Formula & Space group & Case & Method & Result \\
\hline
LaAgAl5 & P4/mmm & (101) surface & ML-r²SCAN & isotropic surface stress f (tensile positive) 1.02 N/m \\
Y4RhTe3 & P2/c, no. 13 & - & ML-r2SCAN+rVV10 & E 80 GPa \\
ordered Hf3In0.5Al0.5 & P4/mmm, no. 123 & - & ML-r²SCAN & L* 81.1 \\
Al2Po2Pt4O11 & P213, no. 198 & - & ML-r²SCAN & ΔEf with SOC -1.35 eV per atom \\